Surrogate-model predictions (not first-principles results)

Compound & Space group & Method & Incompressibility [GPa] \\
\hline
intermetallic NbCuOs & Cmcm, no. 63 & ML-r2SCAN+rVV10 & 253 \\